These calculated values have been blurred a little, so none is exact

[approximate HSE06] ferroelectric orthorhombic HfO2, Sr_Hf-H_i pair (remark: the host may rearrange around Sr_Hf–H_i(+1)): ε(+1/-1) − E_V = 0.94 eV